None of the values below was calculated or measured; each is a machine-learned estimate of what the named method would yield. Some random noise has been added.

ML-HSE06 | a substitutional Pd atom and Be substituting for Si in adjacent positions in the silicon lattice | neutral complex binding energy | 0.7 eV
Note that the ML-HSE06 total binding energy (neutral cluster relative to all its separate neutral parts, positive if bound) for the vacancy-centred P2As2V cluster in Si is 7.0 eV.
Based on ML-HSE06, the total vacancy-dopant binding energy for a cluster of four As substituted next to a vacancy in silicon (remark: all defects neutral) is estimated at 7.0 eV.
Estimated binding energy (neutral pair relative to its separate neutral parts, positive if bound) for F occupying one Si site with a substitutional Ga atom as its nearest neighbour in Si (Fd-3m) (ML-HSE06): about 1.7 eV.
The pair stabilization energy (energy saved by combining two neutral defects into a neutral complex) obtained with ML-HSE06 for the first-neighbour pair formed by the Na_i defect and an extra Cu atom between lattice sites in germanium is 1.1 eV.
If ML-HSE06 is used for the first-neighbour pair formed by the Ta interstitial and an extra Ta atom between lattice sites in SiGe, ordered as zinc blende (the real alloy is random), the resulting complex binding energy (sum of the two neutral formation energies minus that of the neutral pair) is 1.3 eV.
As for the dopant-decorated vacancy As4V in Ge (Fd-3m) with an interstitial Cl atom attached, the interstitial trapping energy (energy before capture minus energy after, neutral charge states throughout) with ML-HSE06 comes out at 1.47 eV.
For an extra Cu atom between lattice sites in the first coordination shell of vanadium on a host lattice site in silicon, we find the ML-HSE06 neutral binding energy (referenced to the two isolated neutral defects, positive if pairing is favoured) to be 1.3 eV.
With the ML-HSE06 functional, the pair dissociation energy (energy needed to split the neutral pair into isolated neutral defects) for a complex of one Cu atom in an interstitial position and one W atom in an interstitial position at nearest-neighbour separation in germanium works out to 0.6 eV.
System: SiGe, ordered as zinc blende (the real alloy is random) containing Li occupying one Si site and the Ni interstitial as nearest neighbours; functional: ML-HSE06; neutral-pair binding energy: 1.6 eV.
This section concerns a single Co interstitial adjacent to the Ta_i defect in SiGe, whose neutral-pair binding energy (positive when the pair is more stable than its separate neutral parts) in ML-HSE06 is 1.4 eV.
In the case of Cr at a site normally held by Ge with an interstitial S atom as its nearest neighbour in germanium (remark: all defects neutral), the defect-pair binding energy from ML-HSE06 is 0.9 eV.
Density functional theory with ML-HSE06 puts the pair dissociation energy (energy needed to split the neutral pair into isolated neutral defects) for the nearest-neighbour pair of one Se atom in place of a host Si atom and Al substituting for Si in SiGe, ordered as zinc blende (the real alloy is random) at 1.4 eV.
In the ML-HSE06 description of a complex of Nb at an interstitial site and Pd on the Si sublattice at nearest-neighbour separation in SiGe, the pair binding strength (energy by which the neutral pair lies below its separate neutral constituents) is about 1.3 eV.
